Estimates for ideal, clean interfaces

V2GaC(0001) deposited on HfB12(110)
functional: ML-estimated r²SCAN+rVV10
work of separation: 5.17 J/m²

Ti2AlN(0001) deposited on SrH2(100)
functional: ML-estimated r²SCAN+rVV10
remark: this method failed a lab check: work of separation
work of separation: 2.17 J/m²

DyCl3(021) deposited on rhombohedral LaAlO3(10-14)
functional: ML-estimated r²SCAN+rVV10
work of separation: 0.76 J/m²

Mo3Al2C(100) deposited on V3Sn(100)
functional: ML-estimated r²SCAN+rVV10
work of separation: 4.87 J/m²